Estimates for ideal, clean interfaces

[ML-predicted r²SCAN+rVV10] orthorhombic InI(010) covered by hexagonal Ti2GaC(0001) (remark: this method failed a lab check: work of separation): work of separation = 1.92 J/m²
[ML-predicted r²SCAN+rVV10] tetragonal V3B2(110) covered by monoclinic ZrTe3(001): work of separation = 2.71 J/m²
[ML-predicted r²SCAN+rVV10] α-Ti3SiC2(0001) covered by orthorhombic ZrTe5(010): work of separation = 2.51 J/m²
[ML-predicted r²SCAN+rVV10] t-HfO2(100) covered by tetragonal CaMoO4(001): work of separation = 0.92 J/m²
[ML-predicted r²SCAN+rVV10] bcc Cs(110) covered by tetragonal ZrS(001): work of separation = 0.47 J/m²
[ML-predicted r²SCAN+rVV10] Cmcm Sr3Sn2O7(100) on P-3m1 SrMg2Sb2(0001): work of separation = 1.23 J/m²
[ML-predicted r²SCAN+rVV10] CrB-type TaB(111) covered by orthorhombic PdGe(101): work of separation = 3.2 J/m²
[ML-predicted r²SCAN+rVV10] tetragonal SnO(001) covered by body-centered cubic Ta(110) (remark: this method failed a lab check: work of separation): work of separation = 1.52 J/m²
[ML-predicted r²SCAN+rVV10] Sr(001)/FeSi-structured CoSi(001) stack (remark: this method has passed no lab check, and failed one on pairs that react): work of separation = 2.08 J/m²
[ML-predicted r²SCAN+rVV10] hexagonal NaO(0001) covered by hexagonal K3Bi(0001): work of separation = 0.61 J/m²
[ML-predicted r²SCAN+rVV10] rhombohedral PdCoO2(0001) covered by hexagonal ScB2(0001): work of separation = 6.6 J/m²
[ML-predicted r²SCAN+rVV10] Fm-3m PbS(100) on P-1 In4Sn3O12(100): work of separation = 0.89 J/m²
[ML-predicted r²SCAN+rVV10] hexagonal ZnS(0001)B covered by cubic CdF2(111): work of separation = 1.08 J/m²
[ML-predicted r²SCAN+rVV10] orthorhombic Ag2O3(010) covered by monoclinic SrBi2O4(100): work of separation = 1.01 J/m²
[ML-predicted r²SCAN+rVV10] α-BaCu2Se2(100) covered by orthorhombic YGe(001) (remark: this method failed a lab check: work of separation): work of separation = 2.47 J/m²
[ML-predicted r²SCAN+rVV10] Cmcm ZrTe5(010) on Pnma NiGe(101): work of separation = 1.02 J/m²